Values estimated by a neural network:

With ML-HSE06, we obtain for Ir2AgY2O8 (P4mm) an estimated band gap of 0.00 eV.

Calculations on La4SbTe7 (P-4m2) with ML-HSE06 yield an estimated band gap of 0.00 eV.

With ML-GW (G0W0@HSE06), we obtain for ZnIr4Mo3Ge4 (I-42m) an estimated band gap of 0.49 eV.

Calculations on Ga3Cs2 (C2/c) with ML-HSE06 yield an estimated band gap of 0.04 eV.

With ML-HSE06, we obtain for PaLi2Rb2Se4 (C2/m) an estimated band gap of 2.44 eV.

With ML-DD-RSH-CAM with spin-orbit coupling, we obtain for ZnMg3Te4 (P-43m) an estimated band gap of 3.13 eV.

With an ML model of an optimally tuned hybrid with spin-orbit coupling, we obtain for SnCd2GeP4 (I-4) an estimated band gap of 1.44 eV.

With ML-HSE06, we obtain for stannous selenide (SnSe) (P63mc) an estimated band gap of 0.23 eV.